# Estimates from a network trained on simulations (not first-principles results)

Calculations on ScAlSiSnPd in I4mm with ML-r²SCAN yield an E_form of -0.52 eV atom⁻¹. With ML-r²SCAN, we obtain for rhombohedral CuV2C in R3m, rhombohedral an E_form of -0.32 eV atom⁻¹. With ML-r²SCAN+rVV10, we obtain for rhombohedral InBiTe3 in R-3m, rhombohedral an E_form of -0.30 eV atom⁻¹. With ML-r²SCAN, we obtain for tetragonal Ga2MgSiAs4 in I-42m, tetragonal an E_form of -0.42 eV atom⁻¹. With ML-r²SCAN, we obtain for rhombohedral Pd3NbTi2Ca6Ba2 in R-3m, rhombohedral an E_form of -0.19 eV atom⁻¹. Calculations on Ba2SrMgTa2O9 in P-4m2 with ML-r²SCAN+rVV10 yield an E_form of -3.37 eV atom⁻¹. Calculations on LaRuSb2 in P4/nmm with ML-r²SCAN+rVV10 yield an E_form of -0.81 eV atom⁻¹. With ML-r²SCAN, we obtain for rhombohedral Ta2MnB6 in R-3m, rhombohedral an E_form of -0.57 eV atom⁻¹.